A fitted model's guesses for materials that may not exist:

Compound  Symmetry  System  Method  Ionization potential [eV]
BaGa2O4 (barium gallate)  P21/c  (10-1) face, from the bulk band edges  ML-r²SCAN  6.6
strontium rhenium oxide SrReO3  C2/m  (001) face, from the bulk band edges  ML-r²SCAN  2.7
Sc2Te3 (scandium sesquitelluride)  Fddd  (010) face, from the bulk band edges  ML-HSE06  5.1
Ni2O8Si3  C2/m  (131) face, from the bulk band edges  ML-HSE06  8.1
AsHg3O4  P63  (11-20) face, from the bulk band edges  ML-HSE06  6.4
Ca2MgGa2Ti3O12  P-1  (100) surface, from the bulk band edges  ML-HSE06  7.9
BeNiO7P2  C2  (100) face, from the bulk band edges  ML-r2SCAN+U  8.7
lutetium gold oxide LuAu3O6  C2/m  (10-1) face, from the bulk band edges  ML-HSE06  7.5